NbC/β-Ga2O3(100) metal-semiconductor junction by ML-r²SCAN with HSE06 band edges (remark: this method failed a lab check) => barrier height Φ_Bn 0.1 eV